Surrogate-model predictions

Formula & Theory & Remark & Separation work [J/m2] \\
\hline
Fm-3m Pd(111) on Imm2 Cu2SnTe3(010) & ML-r²SCAN+rVV10 & - & 1.89 \\
KSnAs (10-10)/BaMg2Bi2 (0001) junction & ML-r²SCAN+rVV10 & - & 0.63 \\
Pnma FeB(110) on I4/mcm V5Si3(100) & ML-r²SCAN+rVV10 & - & 4.67 \\
CsCuO (110)/In2Ge2O7 (110) junction & ML-r²SCAN+rVV10 & - & 0.56 \\
TiSi2 (010) [Cmcm]/In2O3 (100) junction & ML-r²SCAN+rVV10 & this method failed a lab check: work of separation & 2.49 \\
KZnF3 (110)/CaSe (100) junction & ML-r²SCAN+rVV10 & - & 0.82 \\
Pd2Si (0001)/Er2O2Se (0001) junction & ML-r²SCAN+rVV10 & this method failed a lab check: work of separation & 1.53 \\
Lu (10-10)/RbBr (100) junction & ML-r²SCAN+rVV10 & this method failed a lab check: work of separation & 0.45 \\